Estimated by a model fitted to DFT

ML-estimated r²SCAN+rVV10 gives Pt2B(10-10) with a HfTe2(0001) overlayer an interface separation energy of 0.88 J m⁻².

ML-estimated r²SCAN+rVV10 predicts that Os(0001) with a Ta2C(01-11) overlayer has an interface separation energy of 4.87 J m⁻².

ML-estimated r²SCAN+rVV10 gives CaWO4(112) covered by Co(0001) (remark: this method failed a lab check: a work of adhesion's change between two substrates) a work of interfacial separation per unit area of 0.83 J m⁻².

ML-estimated r²SCAN+rVV10 predicts that Fm-3m ScB12(111) on Pm-3m LaPd3(111) has an interface separation energy of 3.17 J m⁻².

ML-estimated r²SCAN+rVV10 gives YF3(010) with an YB12(110) overlayer (remark: this method failed a lab check: work of separation) an interface separation energy of 0.58 J m⁻².

ML-estimated r²SCAN+rVV10 predicts that Fm-3m HfB12(111) on Fm-3m SrO(100) (remark: this method failed a lab check: work of separation) has an interface separation energy of 1.26 J m⁻².

ML-estimated r²SCAN+rVV10 gives SrIn2O4(100) with a CdCl2(0001) overlayer an interface separation energy of 0.34 J m⁻².

ML-estimated r²SCAN+rVV10 predicts that TaIr3(111) with a ZrRu(111) overlayer has an interface separation energy of 4.61 J m⁻².